{"compound": "interface of In0.125Al0.375Ga0.5As0.1875Sb0.8125 with InAs on a (001) GaSb substrate", "method": "ML-HSE06+SOC", "remark": "this method failed a lab check", "valence band step from InAs to In0.125Al0.375Ga0.5As0.1875Sb0.8125 [eV]": 0.37}
{"compound": "interface of In0.125Ga0.875As0.75P0.25 with In0.375Ga0.625As0.9375P0.0625 on a (001) In0.125Al0.875As substrate", "method": "ML-HSE06+SOC", "remark": "this method failed a lab check", "valence band step from In0.375Ga0.625As0.9375P0.0625 to In0.125Ga0.875As0.75P0.25 [eV]": -0.11}